compound	functional	remark	formation energy [eV/atom]
a-ITZO (In:Zn:Sn = 64:26:10)	ML-r2SCAN+rVV10	a learned potential made the glass	-1.72
a-Ge-Sb-Te (34 at.% Sb and 3 at.% Te, balance Ge)	ML-r2SCAN+rVV10	a learned potential made the glass	0.18
a-Se-Ge-In (17 at.% Ge and 3 at.% In, balance Se)	ML-r2SCAN+rVV10	a learned potential made the glass	-0.10
Fe-Co-B amorphous alloy (38 at.% Co and 10 at.% B, balance Fe)	ML-r2SCAN	a learned potential made the glass	0.05
a-Se-Sb-Te (19 at.% Sb and 19 at.% Te, balance Se)	ML-r2SCAN+rVV10	a learned potential made the glass	-0.02
a-SiBiMgON (20.2 at.% Si, 12 at.% Bi, 6.6 at.% Mg, 53.2 at.% O and 7.9 at.% N)	ML-r2SCAN+rVV10	a learned potential made the glass	-2.30
amorphous Zr50Bi42Nb8 oxide	ML-r2SCAN+rVV10	a learned potential made the glass	-2.70
amorphous yttrium germanium oxide (Y₀.₅₇Ge₀.₄₃O₁.₇₁₅)	ML-r2SCAN+rVV10	a learned potential made the glass	-2.95
Ta-Mg-Ti amorphous alloy (18 at.% Mg and 13 at.% Ti, balance Ta)	ML-r2SCAN	a learned potential made the glass	0.26
amorphous W66B28P6	ML-r2SCAN	a learned potential made the glass	0.09
a-Te-S-As (27 at.% S and 13 at.% As, balance Te)	ML-r2SCAN+rVV10	a learned potential made the glass	0.08
amorphous hafnium tellurium lanthanum oxide (Hf₀.₉₄Te₀.₀₄La₀.₀₂O₁.₉₉)	ML-r2SCAN+rVV10	a learned potential made the glass	-3.65
amorphous silicon scandium oxide (Si₀.₉₄Sc₀.₀₆O₁.₉₇)	ML-r2SCAN+rVV10	a learned potential made the glass	-3.01
amorphous Si85Sr8Mg7 oxide	ML-r2SCAN+rVV10	a learned potential made the glass	-3.00
a-BMgON (37.9 at.% B, 11.3 at.% Mg, 15.7 at.% O and 35 at.% N)	ML-r2SCAN+rVV10	a learned potential made the glass	-1.50
amorphous SiO₂-B₂O₃-SrO-GeO₂ (molar ratio 58:13.6:14.8:13.6)	ML-r2SCAN+rVV10	a learned potential made the glass	-2.76
amorphous yttrium zirconium niobium oxide (Y₀.₆₁Zr₀.₃₁Nb₀.₀₈O₁.₇₃₅)	ML-r2SCAN+rVV10	a learned potential made the glass	-3.72
a-Se-As-Si (25 at.% As and 20 at.% Si, balance Se)	ML-r2SCAN+rVV10	a learned potential made the glass	-0.22
amorphous tantalum niobium lanthanum oxide (Ta₀.₇₁Nb₀.₂₃La₀.₀₆O₂.₄₄)	ML-r2SCAN+rVV10	a learned potential made the glass	-3.04
a-H-C-Fe (37 at.% C and 25 at.% Fe, balance H, density 2.321 g/cm³)	ML-r2SCAN+rVV10	a learned potential made the glass	0.34
Ni-Zn amorphous alloy (14 at.% Zn, balance Ni)	ML-r2SCAN	a learned potential made the glass	0.06
amorphous Hf68Mg18Pt14 oxide	ML-r2SCAN+rVV10	a learned potential made the glass	-3.32
a-Te-Sb (23 at.% Sb, balance Te)	ML-r2SCAN+rVV10	a learned potential made the glass	0.05
a-HfMgBaON (30.8 at.% Hf, 6.2 at.% Mg, 1.5 at.% Ba, 46.2 at.% O and 15.4 at.% N)	ML-r2SCAN+rVV10	a learned potential made the glass	-3.09